Machine-learning estimates, not calculations

Task: estimate the ML-predicted HSE06 result for interstitial W carrying total charge +2 in InGaAs2 (space group P-4m2) (ordered zinc-blende).
Answer: rate-limiting migration barrier 1.06 eV

Q: What does ML-estimated r2SCAN give for interstitial Au atoms, q = -1 in TiO2 (anatase)?
A: The migration barrier is 1.03 eV.

Q: What does ML-estimated r2SCAN give for Ru interstitial in charge state +3 in ZnSe (space group F-43m) (zinc-blende)?
A: The migration enthalpy is 1.02 eV.

Task: estimate the ML-r2SCAN result for Pd atom at an interstitial site [+3] in GaN (wurtzite).
Answer: migration barrier 1.24 eV